ML estimates for materials that may not exist.

[an ML model of a dielectric-dependent hybrid + SOC] Sr0.5Pb0.5Zr0.75Hf0.25O3/PbTiO3 on LaGaO3(001) (remark: this method failed a lab check): hole barrier from the first layer into the second = -0.14 eV
[an ML model of a dielectric-dependent hybrid + SOC] Y0.5Bi0.5ScO3/NaTa0.25Sb0.75O3 heterostructure, (001) orientation, at the in-plane lattice constant of K0.5Ag0.5NbO3 (remark: this method failed a lab check): hole barrier from the first layer into the second = 1.46 eV
[an ML model of a dielectric-dependent hybrid + SOC] KTaO3/PbZrO3 heterostructure, (001) orientation, at the in-plane lattice constant of NdScO3 (remark: this method failed a lab check): hole barrier from the first layer into the second = -0.92 eV
[an ML model of a dielectric-dependent hybrid + SOC] LaAl0.25In0.75O3/CaHfO3 heterostructure, (001) orientation, at the in-plane lattice constant of BaSn0.25Ti0.75O3 (remark: this method failed a lab check): hole barrier from the first layer into the second = 0.67 eV